Neural-network predictions (not calculations):

According to an ML model of a dielectric-dependent hybrid + spin-orbit coupling, the KTaO$_3$/NaSbO$_3$ heterojunction (substrate: SrTiO$_3$(001)) (remark: this method failed a lab check) has a valence band offset of KTaO$_3$ with respect to NaSbO$_3$ of 0.53 eV. At the ML model of a dielectric-dependent hybrid + spin-orbit coupling level, the β-Al$_{1.5}$In$_{0.5}$O$_3$/β-Al$_{1.25}$In$_{0.5}$Ga$_{0.25}$O$_3$ heterojunction (substrate: β-In$_{0.25}$Ga$_{1.75}$O$_3$(010)) (remark: this method failed a lab check) shows a valence band offset of β-Al$_{1.5}$In$_{0.5}$O$_3$ with respect to β-Al$_{1.25}$In$_{0.5}$Ga$_{0.25}$O$_3$ of -0.08 eV. According to an ML model of a dielectric-dependent hybrid + spin-orbit coupling, β-Al1.25In0.5Ga0.25O3/β-Al1.25In0.25Ga0.5O3 on β-Al0.75Ga1.25O3(−201) (remark: this method failed a lab check) has a valence band offset of β-Al$_{1.25}$In$_{0.5}$Ga$_{0.25}$O$_3$ with respect to β-Al$_{1.25}$In$_{0.25}$Ga$_{0.5}$O$_3$ of 0.27 eV. At the ML model of a dielectric-dependent hybrid + spin-orbit coupling level, SrZr0.25Ti0.75O3/Ba0.5Sr0.5Zr0.25Ti0.75O3 on CaZrO3(001) (remark: this method failed a lab check) shows a valence band offset of SrZr$_{0.25}$Ti$_{0.75}$O$_3$ with respect to Ba$_{0.5}$Sr$_{0.5}$Zr$_{0.25}$Ti$_{0.75}$O$_3$ of -0.04 eV. At the ML model of a dielectric-dependent hybrid + spin-orbit coupling level, the PbHf$_{0.25}$Ti$_{0.75}$O$_3$/Ba$_{0.5}$Sr$_{0.5}$Zr$_{0.5}$Ge$_{0.5}$O$_3$ heterojunction (substrate: La$_{0.5}$Y$_{0.5}$ScO$_3$(001)) (remark: this method failed a lab check) shows a valence band offset of PbHf$_{0.25}$Ti$_{0.75}$O$_3$ with respect to Ba$_{0.5}$Sr$_{0.5}$Zr$_{0.5}$Ge$_{0.5}$O$_3$ of 1.31 eV. At the ML model of a dielectric-dependent hybrid + spin-orbit coupling level, the Sr$_{0.5}$Pb$_{0.5}$SnO$_3$/LaLuO$_3$ heterojunction (substrate: SrHfO$_3$(001)) (remark: this method failed a lab check) shows a valence band offset of Sr$_{0.5}$Pb$_{0.5}$SnO$_3$ with respect to LaLuO$_3$ of -0.05 eV. At the ML model of a dielectric-dependent hybrid + spin-orbit coupling level, the interface of La0.5Y0.5InO3 with SrHfO3 grown on BiAl0.25Sc0.75O3(001) (remark: this method failed a lab check) shows a valence band offset of La$_{0.5}$Y$_{0.5}$InO$_3$ with respect to SrHfO$_3$ of 0.71 eV. At the ML model of a dielectric-dependent hybrid + spin-orbit coupling level, the YInO$_3$/K$_{0.5}$Na$_{0.5}$NbO$_3$ heterojunction (substrate: K$_{0.5}$Na$_{0.5}$NbO$_3$(001)) (remark: this method failed a lab check) shows a valence band offset of YInO$_3$ with respect to K$_{0.5}$Na$_{0.5}$NbO$_3$ of 0.08 eV.